# ML estimates (not first-principles results)

With ML-r2SCAN+rVV10, we obtain for amorphous yttrium lanthanum silicon oxide (Y0.84La0.09Si0.07O1.535) (remark: a learned potential made the glass) an E_form of -3.8 eV atom⁻¹.
With ML-r²SCAN, we obtain for TiSi on amorphous SiO2 (remark: a learned potential made the glass) an unrelaxed interfacial separation energy per unit area of 1.2 J/m².
Calculations on the (001) surface plane of Rh2Sc in Pnma with an ML model of the study of adsorption in HSE06+D4 (starting from r2SCAN's structures) yield a HSE06-D4 adsorption energy of OH of -1.4 eV.
Calculations on KC3 in P-3m1 with ML-r2SCAN+rVV10, quasi-harmonic to first order yield an αV/3 at 300 K (r2SCAN) of 20 ×10⁻⁶ K⁻¹.
Calculations on P-4m2 AlInP2(100) [zincblende (110)] on P212121 BaSiO3(001) with ML-r2SCAN+rVV10 with HSE06 band edges yield a valence band offset Ev(AlInP2) − Ev(BaSiO3) of 2.9 eV.
Calculations on a ReSi contact to BeTe(110) with ML-r²SCAN yield a γ_int of 1.8 J/m².
Calculations on a hafnium-on-nitrogen antisite in HfMg4N4 in Pnnm with ML-r2SCAN with HSE06 band edges (remark: further charges may be stable) yield a (-1/0) CTL above the VBM of 2.6 eV.
Calculations on FeCo3Ir3 in R-3 with ML-r²SCAN yield a shear modulus of elasticity of 110 GPa.
Calculations on substitutional nitrogen on the selenium site in Sc2Mg6HfTe9Se2 in Cmc2_1 with ML-HSE (remark: further charges may be stable) yield a (-1/0) CTL above the VBM of 0.1 eV.
Calculations on Sn2OCN2 in Pccn with ML-HSE yield a predicted band-gap energy of 2.0 eV.
With ML-r2SCAN+rVV10, we obtain for amorphous Si87Y13 oxynitride with 39% N (remark: a learned potential made the glass) a density (d) of 3.0 g/cm3.
With ML-r2SCAN+rVV10, we obtain for Si7H13NO8 in P21 a predicted band-gap energy of 5.7 eV.
Calculations on a pair of Zn_Ta and Ta_Zn antisite defects in Zn3Ta3C in Fd-3m (charge: 0) with ML-r²SCAN yield an E_f (close antisite pair) of 3.5 eV.
Calculations on a missing oxygen atom in ZnPbP2O7 in P2_1/c with ML-DD-RSH-CAM (remark: further charges may be stable) yield a (0/+1) CTL above the VBM of 3.6 eV.
Calculations on Rb2S3(010) contacted by W5Si3(100) with ML-r2SCAN+rVV10 with HSE06 band edges (remark: this method failed a lab check) yield an n-type SBH of 0.9 eV.
Calculations on HfYLiS4 in Imma with ML-r²SCAN yield a r2SCAN electronic dielectric constant of 5.6.
With ML-r²SCAN, we obtain for TaBa3N3Br2 in P6_3cm an E_f of -1.7 eV atom⁻¹.
With ML-r2SCAN+U, we obtain for VAlO3 in P2_1/m (remark: without LO-TO splitting) a top zone-centre optical mode of 848 1/cm.
Calculations on the (100) surface of Fe5B4 in I4/mmm with ML-r²SCAN yield a HCOO adsorption energy (r2SCAN) of -2.3 eV.
Calculations on HfRbKO3 in C2 with ML-r²SCAN (remark: without LO-TO splitting) yield a top zone-centre optical mode of 730 1/cm.
With ML-r2SCAN+rVV10, we obtain for amorphous silicon yttrium strontium oxide (Si0.84Y0.1Sr0.06O1.89) (remark: a learned potential made the glass) a density (d) of 2.7 g/cm3.
With ML-r2SCAN+rVV10, we obtain for the SrMnO3(100)/SrO2(001) interface (remark: this method failed a lab check) a work of separation of 1.1 J/m².
Calculations on Ag6BeTa2Ca3O12 in C2/m with ML-r²SCAN yield a CBM effective mass of 0.7 m0.
Calculations on substitutional magnesium on the copper site in ZnCu2GeS4 in Pmn2_1 (at the chemical potential limit most favorable to the defect) with ML-r2SCAN with HSE06 band edges (remark: further charges may be stable) yield a formation energy for EF in the middle of the band gap of 0.9 eV.